Values estimated by a neural network for real and hypothetical materials (not first-principles results)

When an O_F center in orthorhombic CaF2 is calculated with ML-hybrid DFT (HSE06) (remark: further charges may be stable), the acceptor ionization energy (0/−) is 4.32 eV. We ran ML-r2SCAN with HSE06 band edges on a H_i center in GeW2O6 (P2_1/c) (remark: further charges may be stable) and found that its acceptor ionization energy (0/−) is 1.42 eV. When a V_Se center in Ag3In5La6Se3S15 (P2_1/c) is calculated with ML-DD-RSH-CAM (remark: further charges may be stable), the acceptor ionization energy (0/−) is 2.21 eV. We ran ML-DD-RSH-CAM on a V_Cl center in C4H16Cl6N2Sn (Pnnm) (remark: further charges may be stable) and found that its acceptor ionization energy (0/−) is 5.36 eV. When N on O's site in PdSe2O5 (C2/c) is calculated with ML-hybrid DFT (HSE06) (remark: further charges may be stable), the acceptor ionization energy (0/−) is 1.48 eV. When a V_Np center in NpLaLi2Te4 (P2/m) is calculated with ML-hybrid DFT (HSE06) (remark: further charges may be stable), the acceptor ionization energy (0/−) is 0.24 eV. When P on In's site in InY2P3 (Cc) is calculated with ML-r2SCAN with HSE06 band edges (remark: further charges may be stable), the acceptor ionization energy (0/−) is 1.33 eV. When a N_Te center in AlInCu2Te4 (I-42m) is calculated with ML-hybrid DFT (HSE06) (remark: further charges may be stable), the acceptor ionization energy (0/−) is 0.03 eV. We ran ML-hybrid DFT (HSE06) on a Zr_Y center in Ga4Y2Sr6O15 (C2) (remark: further charges may be stable) and found that its acceptor ionization energy (0/−) is 4.94 eV. We ran ML-r2SCAN+rVV10 with HSE06 band edges on a C_As center in As2Se2S (C2/m) (remark: further charges may be stable) and found that its acceptor ionization energy (0/−) is 0.13 eV. When a V_In center in ordered In0.5Al0.5Te (I4/mcm) is calculated with ML-r2SCAN with HSE06 band edges (remark: further charges may be stable), the acceptor ionization energy (0/−) is 0.00 eV. We ran ML-PBE0 on Nb on Zr's site in ZrO2 (P42/m) (remark: further charges may be stable) and found that its acceptor ionization energy (0/−) is 4.73 eV. When V on Ca's site in Ca3P2 (R-3c) is calculated with ML-r2SCAN with HSE06 band edges (remark: further charges may be stable), the acceptor ionization energy (0/−) is 2.04 eV. We ran ML-r2SCAN with HSE06 band edges on Cl on O's site in Lu2Si2O7 (C2/m) (remark: further charges may be stable) and found that its acceptor ionization energy (0/−) is 5.60 eV. When a Mn_La center in LaF3 (I-4) is calculated with ML-hybrid DFT (HSE06) (remark: further charges may be stable), the acceptor ionization energy (0/−) is 3.56 eV. We ran ML-r2SCAN+rVV10 with HSE06 band edges on a N_O center in SnPO3F (P2_1/c) (remark: further charges may be stable) and found that its acceptor ionization energy (0/−) is 1.09 eV. We ran ML-r2SCAN+rVV10 with HSE06 band edges on a Nb_Mo center in MoSeS (R3m) (remark: further charges may be stable) and found that its acceptor ionization energy (0/−) is 0.05 eV. When a Zn_In center in InPO4 (P3_121) is calculated with ML-r2SCAN with HSE06 band edges (remark: further charges may be stable), the acceptor ionization energy (0/−) is 1.92 eV. When a Ge_As center in leiteite (ZnAs2O4) is calculated with ML-r2SCAN+rVV10 with HSE06 band edges (remark: further charges may be stable), the acceptor ionization energy (0/−) is 2.09 eV. When a F_i center in CaRaF4 (Cmc2_1) is calculated with ML-r2SCAN with HSE06 band edges (remark: further charges may be stable), the acceptor ionization energy (0/−) is 2.07 eV. When a Co_Ge center in ordered GeSe0.875S0.125 (P-1) is calculated with ML-r2SCAN+rVV10 with HSE06 band edges (remark: further charges may be stable), the acceptor ionization energy (0/−) is 0.90 eV. We ran ML-r2SCAN with HSE06 band edges on a H_i center in WZnO3F2 (Cmcm) (remark: further charges may be stable) and found that its acceptor ionization energy (0/−) is 4.86 eV. When Ni on Cu's site in Cu2HgSiS4 (Pmn21) is calculated with ML-r2SCAN with HSE06 band edges (remark: further charges may be stable), the acceptor ionization energy (0/−) is 1.66 eV. We ran ML-r2SCAN with HSE06 band edges on a Li_Zn center in ordered ZnSe0.5S0.5 (P3m1) (remark: further charges may be stable) and found that its acceptor ionization energy (0/−) is 0.13 eV.